* Ge/AlGaP (Al fraction 0.1875) heterojunction, strained to GaAs (001): ML-HSE06 + SOC predicted first layer's gap 0.7 eV
* Lu8NiRh3 intermetallic (P4/mmm, No. 123): ML-r²SCAN lowest plasmon 13 eV
* SnMoS3 (Cc): ML-r²SCAN elastic constant (C33) 61 GPa
* Pm-3m MgAu(100) on Fm-3m Na2Te(110): ML-r²SCAN+rVV10 with HSE06 band edges (remark: this method failed a lab check) hole barrier 1.9 eV